Calculated results with some random noise added

- 4H-carborundum, Ti–S complex (Ti_Si–S_C): approximate HSE06 pairing energy for n-type limit, EF = Ec (positive if bound) 1.44 eV
- monoclinic gallium sesquioxide, N–Mg complex (N_O–Mg_Ga): approximate HSE06 (remark: Mg_Ga–N_O(+1) is lower with its parts further apart; Mg_Ga–N_O(+1) has rearranged away from the named sites; the host may rearrange around Mg_Ga–N_O(+1)) pairing energy for (Mg_Ga-N_O) (q = +1) from Mg_Ga (q = -1) + N_O (q = +2) (positive if bound) 1.29 eV
- aluminium nitride, vacancy–Zn complex (V_Al–Zn_Al): approximate HSE06 (remark: Zn_Al–v_Al can rearrange into a lower defect; v_Al can rearrange into a lower defect) pairing energy for (Zn_Al-V_Al) (q = 0) from Zn_Al (q = -1) + V_Al (q = +1) (positive if bound) 0.26 eV
- elemental silicon, P–B complex (P_Si–B_Si): approximate HSE06 pairing energy for (B_Si-P_Si) (q = 0) from B_Si (q = -1) + P_Si (q = +1) (positive if bound) 0.11 eV